Compound & Space group & Theory & Remark & Result \\
\hline
cubic TaIr3(100)/monoclinic tantalum pentoxide (100) stack & - & ML-r2SCAN+rVV10 with HSE06 band edges & this method failed a lab check & n-type SBH 1.1 eV \\
yttrium nickel rhodium antimonide Y3Ni2RhSb3 & Cm, No. 8 & ML-r2SCAN & - & shear elastic modulus 53 GPa \\